| Formula | Space group | Theory | Remark | Result |
|---|---|---|---|---|
| HgO2Rb2 | I4/mmm, #139 | ML-r2SCAN+rVV10 | - | average electron effective mass 1.1 m_0 |
| Nb6Ga3H2 | P63/mcm | ML-r2SCAN | - | estimated band gap 0.0 eV |
| BiScO3/SrSnO3 heterojunction on AgNbO3(001) | - | an ML model of a dielectric-dependent hybrid + spin-orbit coupling | this method failed a lab check | VBM of the first layer relative to the second layer 1.6 eV |
| In0.1875Ga0.8125As0.3125P0.6875/AlGaP (Al content 93.75%) heterojunction on GaP(001) | - | ML-HSE06 + spin-orbit coupling | this method failed a lab check | VBM of the first layer relative to the second layer 0.9 eV |